Surrogate-model predictions

{"compound": "4H-SiC", "space_group": "P63mc", "system": "Pt_C substitutional defect directly beside interstitial Cl", "method": "ML-estimated HSE06", "neutral-state association energy [eV]": 2.47}